ML-HSE06 with spin–orbit coupling predicts that the In0.25Al0.75As0.1875P0.8125/GaAs heterojunction (substrate: AlAs(001)) has a predicted second layer's gap of 1.27 eV.